Approximate values from a learned model for known or invented materials (not simulated directly)

Compound & Space group & Functional & Bulk modulus [GPa] \\
\hline
ZrTiMnTe$_6$ & Amm2 & ML-r²SCAN+rVV10 & 30.0 \\
Mg$_2$RuB$_6$ & Pbam & ML-r²SCAN & 204 \\
Tl$_2$CeBr$_2$Cl$_4$ & C2/m & ML-r²SCAN+rVV10 & 19.5 \\
Y5Er10Pb4C4 & P3m1 & ML-r²SCAN & 71 \\